the vanadium telluride V₀.₆₃Te₀.₃₇ (No. 229) has an ML-estimated Young's modulus of 100 GPa.